Output of a DFT surrogate for possibly hypothetical materials.

Compound	Space group	Case	Functional	Remark	Result
VSiO4	Cmcm	-	ML-r2SCAN	without LO-TO splitting	top zone-centre optical mode 1075 cm^-1
Nb	Pmma, no. 51	(011) face	ML-r2SCAN	-	work function φ 3.78 eV